Q: What does ML-DFT (r2SCAN) give for lithium tetrafluoroaurate (LiAuF4) in I4/mcm (temperature: 300 K)?
A: The lattice thermal conductivity in 100 nm grains is 1.8 W/(m K).

Q: What does ML-r2SCAN + SOC give for PaSr2Rb3Se6 in C2/m?
A: The valence spin splitting coefficient α is 0.000 eV Å.

Task: estimate the ML-DFT (r2SCAN) result for SnInTi4 in C2/m.
Answer: interband ε2 (5 eV) 10

Task: estimate the ML-DFT (r2SCAN) result for Zr3ScCu2Hg2B5Au6 in I4mm.
Answer: plasmonic quality −ε1/ε2 at 633 nm 0.1

Q: What does ML-DFT (r2SCAN) give for Ni17Be17Ta4 in I4/mmm?
A: The lowest plasmon is 20 eV.

Task: estimate the ML-DFT (r2SCAN) result for Ga3Na3CN2Cl9O6 in P1.
Answer: electron density of states mass 20 m_e

Task: estimate the ML-r2SCAN+rVV10 result for tetragonal AgGaS2(101) on top of InSe(0001) (P63/mmc).
Answer: interface dipole 0.4 eV

Q: What does ML-DFT (r2SCAN) give for In4CuPt in P4/mmm?
A: The volume is 21 Å³ per atom.

Task: estimate the ML-DFT (r2SCAN) result for a neutral missing oxygen atom (V_O) in Ca3GeO in Pm-3m (in the oxygen-rich limit).
Answer: change of net moment 0.0 μB

Q: What does ML-DFT-PBEsol give for Zn3Mg in Pmna?
A: The states at Fermi level is 0.27 per eV per atom.

Q: What does ML-HSEsol give for SnCu4As2Te3 in I-4m2?
A: The estimated band gap with spin-orbit coupling is 0.0 eV.

Q: What does ML-DFT (r2SCAN) give for BaF2Zn5 in Immm?
A: The interband ε2 (3 eV) is 7.5.